CaGe(TeO4)3 (R3c)
functional: ML-r2SCAN meta-GGA
CBM effective mass: 0.3 m_e

Hf₂PdBa₃O₉ (No. 164)
functional: ML-r2SCAN meta-GGA
bulk modulus B: 165 GPa

amorphous Zn77B13Al10 oxynitride with 25% N
functional: ML-r2SCAN+rVV10
remark: a learned potential made the glass
formation energy E_f: -1.5 eV/atom

Cu3Ni4FeO12 (Im-3)
functional: ML-r2SCAN+U
estimated bandgap energy: 0.0 eV

BiCa₃Br₃ (No. 221)
functional: ML-r2SCAN+rVV10
CBM effective mass: 0.5 m_e

YIr/Si(111) contact
functional: ML-r2SCAN meta-GGA
interface energy per unit area: -0.3 J m-2

BaSi₂B₂Se₂S₆ (No. 7)
functional: ML-r2SCAN meta-GGA
ε(0): 9

Ca4ZnO5 (I4)
functional: ML-r2SCAN meta-GGA
effective mass of a hole (m*_h): 3.0 m_e

Gd3GaAs4O12 (Pnma)
functional: ML-PBE0
high-frequency dielectric constant ε_∞: 3.6

amorphous Sn64Si19Ga17 oxide
functional: ML-r2SCAN meta-GGA
remark: a learned potential made the glass
static dielectric constant: 12

TlLiBr₄ (No. 14)
functional: ML-r2SCAN+rVV10
enthalpy of formation: -1.0 eV/atom

NpPaRb₂O₆ (No. 225)
functional: ML-r2SCAN meta-GGA
CBM effective mass: 12 m_e

Tm2Al3Si (Pmm2)
functional: ML-r2SCAN meta-GGA
shear modulus of elasticity: 62 GPa

a-Sr₀.₄₇Si₀.₃₈Y₀.₁₅O₁.₄₆
functional: an ML model of a learned potential
mass density (ρ): 3.9 g/cm³

amorphous silicon aluminum oxynitride (Si₀.₅Al₀.₅O₁.₀₆₅N₀.₄₅₇)
functional: ML-HSE06 hybrid DFT
remark: a learned potential made the glass
estimated electronic gap counting tail states: 4.5 eV

tetragonal TeO₂(110)/orthorhombic SrBi₂Ta₂O₉(110) heterojunction
functional: ML-r2SCAN+rVV10 with HSE06 band edges
band offset VBM(TeO₂) − VBM(SrBi₂Ta₂O₉): 0.6 eV